A fitted model's guesses for known or invented materials.

Calculations on amorphous Sc55Si42Ti3 oxide with ML-r2SCAN (remark: a learned potential made the glass) yield a predicted electronic band gap taking tail states into account of 3.88 eV.